{"compound": "Os (0001) in contact with MgWO4 (−111)", "method": "ML-r2SCAN+rVV10 with HSE06 band edges", "n-type Schottky barrier height [eV]": 1.14}
{"compound": "Ba2B2RhAu", "space_group": "P4/nmm", "method": "ML-r2SCAN+rVV10", "predicted energy gap [eV]": 0.00}
{"compound": "amorphous SiO2–HfO2 dielectric stack incorporating a layer of La–W–O with cation fractions of 50% La and 50% W", "method": "ML-r²SCAN", "remark": "a learned potential made the glass; this method failed a lab check; the HfO2 is largely crystalline", "threshold voltage shift ΔV_th [V]": -0.418}
{"compound": "Sc8Ga2Ge", "space_group": "C2/m", "method": "ML-r²SCAN", "formation enthalpy [eV atom⁻¹]": -0.43}